Estimates, from a fitted model

Hf$_{15}$B$_{35}$Ir$_{50}$ datasheet
ML-estimated electrical resistivity (typ.): 80 μΩ·cm